These calculated values have been blurred a little, so none is exact

alpha-Al2O3 (space group R-3c), F on O's site next to a vacancy of Al; approximate hybrid DFT (HSE06); (0/1-) acceptor level below the conduction band: 6.23 eV
monoclinic ZrHfO4 (space group No. 7), Sc-Y pair (Sc_Hf–Y_Zr), ordered alloy; approximate hybrid DFT (HSE06) (remark: the host may rearrange around Sc_Hf–Y_Zr(+2); the host may rearrange around Sc_Hf–Y_Zr(+1)); (2+/1+) double donor level below the conduction band: 5.13 eV